Calculated results with some random noise added

We ran approximate HSE06 on substitutional Mg on the Hf site adjacent to the Mg-on-Hf substitution in HfO2 in Pca21 (remark: the host may rearrange around Mg_Hf–Mg_Hf(0)) and found that its ε(0/-2) above the valence band maximum is 1.3 eV. We ran approximate HSE06 on a nearest-neighbor pair of iron at a gallium site and calcium substituting for gallium in β-Ga2O3 and found that its 0/-1 charge-state transition energy above the VBM is 1.4 eV.